Please note that all values here are machine-learned estimates of the indicated method's results, not actual calculations or measurements. Some random noise has been added.

For a pair of adjacent defects in GaAs (F-43m) comprising an extra Zn atom between lattice sites and P occupying one As site, we find the ML-predicted HSE06 association energy (energy released on pairing, with all species neutral) to be 0.7 eV.
In the ML-predicted HSE06 description of a vacancy left by a missing Ge atom in SiGe (F-43m) after capturing an interstitial Hf atom, the neutral-pair binding energy (positive when the pair is more stable than its separate neutral parts) is 2.7 eV.
ML-predicted r2SCAN | one C atom in place of a host Si atom where Ni4B3 meets Si(001) (remark: an idealized interface) | segregation energy | -0.8 eV
With ML-predicted HSE06, the cumulative binding energy for the AsSbV cluster in silicon (remark: all defects neutral) is 3.04 eV.
Going by ML-predicted r2SCAN, the segregation energy per atom (most stable interface position minus a position inside the semiconductor) for substitutional Bi at the interface of Ge(001) with an overlayer of Au (remark: an idealized interface) should be -1.0 eV.
In the case of an interstitial W atom as a nearest neighbour of a single C interstitial in Cu2O, the binding energy (energy released when two neutral defects form a neutral pair) from ML-predicted HSE06 is about 3.00 eV.
